Learned estimates of DFT results for materials that may not exist (not calculations).

| Formula | Symmetry | Functional | Result |
|---|---|---|---|
| MnIn₂P₄Rh₇ | C2, #5 | ML-r²SCAN | plasma frequency 2.3 eV |
| AgPdIrIn | F-43m, #216 | ML-r²SCAN | plasma frequency 5.5 eV |
| NbNi₆Cu | P-6m2, #187 | ML-r²SCAN | plasma frequency 2.6 eV |
| SnTaS2 | P63/mmc | ML-r2SCAN+rVV10, from the Fermi surface | mean plasma frequency 4.4 eV |
| YMg2Rh3 | Pc | ML-r²SCAN | plasma frequency 3.9 eV |
| CeMg₂Pt₂ | I4/mmm, #139 | ML-r²SCAN | plasma frequency 4.0 eV |
| MgGeP | P2₁/m, #11 | ML-r2SCAN+rVV10 | plasma frequency 2.3 eV |
| Sc₂Rh₃Si₅ | Ibam, #72 | ML-r²SCAN | plasma frequency 2.5 eV |
| Ba6PtAu5 | Immm | ML-r²SCAN | plasma frequency 4.5 eV |
| ScHfN₂ | Cmcm, #63 | ML-r²SCAN | plasma frequency 5.4 eV |
| Ca₂Ni₂RhGe₂ | Pmma, #51 | ML-r²SCAN | plasma frequency 3.0 eV |
| BaMg₈Ag₄ | I4/mmm, #139 | ML-r²SCAN | plasma frequency 4.6 eV |
| CoRhGaMn | F-43m | ML-r²SCAN | plasma frequency 3.9 eV |
| Cu3NiPd2Sn3 | P-62m | ML-r²SCAN | plasma frequency 5.1 eV |
| Y₄FeAu | Cmcm, #63 | ML-r²SCAN | plasma frequency 1.9 eV |
| ordered CaIr₂Sn₀.₅Ge₁.₅ | P-4m2, #115 | ML-r²SCAN | plasma frequency 3.8 eV |
| TlIrO₃ | R-3, #148 | ML-r2SCAN+rVV10 | plasma frequency 1.1 eV |
| ZrSc₃Al₂Si₃ | Cmme, #67 | ML-r2SCAN+rVV10 | plasma frequency 3.0 eV |
| Mg₃Pd₄Sn₂ | Pmmn, #59 | ML-r2SCAN+rVV10 | plasma frequency 5.5 eV |
| Ni₆Zn₅Ag | Cmmm, #65 | ML-r²SCAN | plasma frequency 5.5 eV |
| Pd₂PTe₃ | P-3m1, #164 | ML-r²SCAN | plasma frequency 4.4 eV |
| NiIr₂Ge₆ | P-3m1, #164 | ML-r²SCAN | plasma frequency 5.2 eV |
| Y₂Pt₃AlSi₄ | P-4m2, #115 | ML-r²SCAN | plasma frequency 4.5 eV |
| LaPtIn₃ | P4/nmm, #129 | ML-r²SCAN | plasma frequency 4.5 eV |
| Ba₂Pt₃AuGe₄ | P-4m2, #115 | ML-r²SCAN | plasma frequency 4.3 eV |
| Zr₂V₃Fe | P6₃/mmc, #194 | ML-r²SCAN | plasma frequency 2.5 eV |
| TaW₈ | C2, #5 | ML-r²SCAN | plasma frequency 6.4 eV |
| Ba16Y3Ga8Pt21 | R3m | ML-r²SCAN | plasma frequency 2.0 eV |
| NdThMg2Al2Ag2Au2 | F-43m | ML-r²SCAN | plasma frequency 3.4 eV |
| TiMn₈Al₃Co₂₀ | P2/c, #13 | ML-r²SCAN | plasma frequency 2.9 eV |
| Mn₁₅Ga₆Co₉Ag₁₀ | Pmmm, #47 | ML-r²SCAN | plasma frequency 3.4 eV |
| La₇Al₃Si₈Pd₅ | Pm-3m, #221 | ML-r²SCAN | plasma frequency 2.3 eV |